Machine-learning estimates, not calculations

ML-r2SCAN+rVV10 predicts that Sr3GaN3(0001) with a Nb3Te(111) overlayer (remark: this method failed a lab check: work of separation) has a work of separation per unit area of 3.6 J/m^2. ML-r2SCAN+rVV10 predicts that P3m1 CuScS2(11-20) on P-3m1 Pr2O3(0001) has a work of separation per unit area of 1.1 J/m^2. ML-r2SCAN+rVV10 predicts that Mg(0001) with a LaZn(110) overlayer has a work of separation per unit area of 1.5 J/m^2. ML-r2SCAN+rVV10 gives Ba3MgNb2O9(11-20) with a MgCu2(110) overlayer (remark: this method failed a lab check: work of separation) a work of separation per unit area of 1.3 J/m^2. ML-r2SCAN+rVV10 predicts that ZnCr2O4(110) with an AlInAs2(100) [zincblende (110)] overlayer has a work of separation per unit area of 1.9 J/m^2. ML-r2SCAN+rVV10 gives ZnSe2(110) with a tetragonal GeO2(110) overlayer a work of separation per unit area of 1 J/m^2. ML-r2SCAN+rVV10 gives Fm-3m SrF2(110) on Pna21 BiInO3(010) a work of separation per unit area of 0.9 J/m^2. ML-r2SCAN+rVV10 gives a Ru(0001) coating on OsB2(110) (ruthenium diboride type) (remark: this method has passed no lab check, and failed one on pairs that react) an interface separation energy of 4.7 J/m^2. ML-r2SCAN+rVV10 gives Ta2AlC(0001) with a Ti(0001) overlayer a work of separation per unit area of 5.2 J/m^2. ML-r2SCAN+rVV10 predicts that VIr3(100) with a ThTe(110) overlayer has a work of separation per unit area of 3.7 J/m^2. ML-r2SCAN+rVV10 predicts that Lu2Si2O7(110) with a ThO2(111) overlayer has a work of separation per unit area of 1.3 J/m^2. ML-r2SCAN+rVV10 gives CaGa2As2(11-20) with an Ag(110) overlayer (remark: this method failed a lab check: work of separation) a work of separation per unit area of 1.3 J/m^2.